Compound	Symmetry	Case	Method	Remark	Result
amorphous As24Ge29Se47	-	-	ML-r²SCAN+rVV10	a learned potential made the glass	density (d) 4.52 g cm⁻³
ZnAuTe4	P2/c	-	ML-r²SCAN+rVV10	-	G-modulus 18.5 GPa
SrMoO4(001)–Ru(0001) interface	-	-	ML-r²SCAN+rVV10 with HSE06 band edges	-	n-type Schottky barrier height 1.05 eV
C10H12Br2CuTc4O2	P-1	neutral C monovacancy (VC), μ_C at the C-rich limit	ML-r²SCAN+rVV10	-	formation energy 0.50 eV
RbPt2O3	Amm2	-	ML-r2SCAN meta-GGA	-	incompressibility 75 GPa
Sr2Eu2SnF10	P6_3mc	-	ML-HSEsol	-	formation energy from the elements -3.71 eV/atom
Sc–ZnO(0001) interface	-	-	ML-r2SCAN meta-GGA	-	γ_int -7.10 J m⁻²
amorphous As57Ge43	-	-	ML-r²SCAN+D3	a learned potential made the glass	predicted electronic gap not counting tail states 1.30 eV
Mo2N(001)/SrO(100) interface	-	-	ML-r²SCAN+rVV10 with HSE06 band edges	this method failed a lab check	n-type Schottky barrier height 1.16 eV
Al54Ni46 amorphous alloy (density 2.775 g/cm³)	-	-	ML-r2SCAN meta-GGA	a learned potential made the glass	dielectric constant κ (static) 15.7
LaRu2 on 3C-SiC(001)	-	-	ML-r²SCAN with HSE06 band edges	this method failed a lab check	n-type Schottky barrier height 0.50 eV
Ca9FeAsP7	P2/m	-	ML-r²SCAN+rVV10	without LO-TO splitting	top zone-centre optical mode 384 1/cm
NiPS3(001)/Ti3AlC(100)	-	-	ML-r²SCAN+rVV10	this method failed a lab check	separation work 2.02 J m⁻²
a-La2O3-Nb2O5-GeO2-Al2O3 (29.3 mol% Nb2O5, 27.6 mol% GeO2 and 12.9 mol% Al2O3, balance La2O3)	-	-	ML-r²SCAN with HSE06's shift	a learned potential made the glass; this method failed a lab check	predicted optical band gap Eg from the Tauc plot 4.67 eV
VSi2	P4_332	migration of the vanadium interstitial, path: the easiest	ML-r²SCAN on a learned potential's paths	-	migration energy barrier 0.81 eV
La6Nb4Ru5Pt5	R-3m	-	ML-r2SCAN meta-GGA	-	plasma frequency 2.37 eV